Machine-learning estimates, not calculations

We ran ML-predicted HSE06 on a nearest-neighbor pair of a lithium interstitial and palladium substituting for silicon in diamond cubic Si (remark: shallow levels aren't counted) and found that its transition level above valence band (+1/0) is 0.49 eV.

We ran ML-predicted HSE06 on Cd on Hf's site next to Cd on Hf's site in monoclinic HfO2 (remark: shallow levels aren't counted) and found that its transition level for -1/-2 relative to the VBM is 1.25 eV.

We ran ML-HSE06 on a complex of Si on the Hf site and a Ta_Si substitution in hafnon (HfSiO4) (remark: shallow levels aren't counted) and found that its (+1/0) level measured from the valence band maximum is 4.53 eV.

We ran ML-estimated HSE06 on Ti replacing a Ge atom beside Mo in place of one Ge atom in rutile GeO2 (remark: shallow levels aren't counted) and found that its ε(+1/0) − E_V is 2.98 eV.

We ran ML-predicted HSE06 on interstitial Co beside substitutional Ta on the Sn sublattice in rutile SnO2 (P42/mnm) (remark: shallow levels aren't counted) and found that its thermodynamic +4/+3 level above the valence band is 0.31 eV.

When the 1NN complex of interstitial Na with the Cl interstitial in h-BN is calculated with estimated HSE06, the binding energy (positive if they attract) (between neutral defects) is 3.55 eV.

We ran ML-HSE06 on a single As atom replacing Al directly beside an extra K atom between lattice sites in α-Al2O3 (remark: shallow levels aren't counted) and found that its energy of the +3/+2 transition below the conduction band bottom is 4.81 eV.

When interstitial K in the first coordination shell of the N_O substitutional defect in monoclinic ZrO2 is calculated with ML-HSE06 (remark: shallow levels aren't counted), the +5/+3 level, VBM-referenced is 1.44 eV.

When the Li_Si-Li_i pair in alpha-quartz SiO2 is calculated with ML-estimated HSE06, the energy lowering upon pairing, Li_Si(-2) + Li_i(+1) → Li_Si–Li_i(-1) is 3.32 eV.

When the Na_Zn substitutional defect adjacent to Sc substituting for Zn in zincite (ZnO) is calculated with ML-estimated HSE06, the binding energy of the 0 complex is 0.55 eV.

We ran ML-predicted r2SCAN on the Cl_N–V_N complex [+3] in AlN (wurtzite) and found that its migration barrier is 4.55 eV.

When C at an interstitial site as a nearest neighbour of Fe on the Ga sublattice in β-Ga2O3 (C2/m) is calculated with estimated HSE06 (remark: shallow levels aren't counted), the +2/+1 level relative to the VBM is 2.1 eV.

When a nearest-neighbor pair of titanium in place of one silicon atom and a chlorine atom occupying a silicon site in 4H-SiC is calculated with ML-HSE06, the binding energy (positive if they attract) (Cl_Si(0) + Ti_Si(0) → Cl_Si–Ti_Si(0)) is 0.55 eV.

When a complex of one Cu atom in an interstitial position and interstitial Cl at nearest-neighbour separation in diamond is calculated with ML-predicted HSE06 (remark: shallow levels aren't counted), the thermodynamic +2/+1 level above the valence band is 1.25 eV.

When C substituting for As in the first coordination shell of substitutional W on the B site in cubic BAs is calculated with surrogate HSE06, the neutral-state association energy is 2.57 eV.

We ran ML-estimated HSE06 on Nb on Be's site next to interstitial Cr in wurtzite BeO (P63mc) and found that its equilibrium binding energy at the conduction band's bottom is 0.53 eV.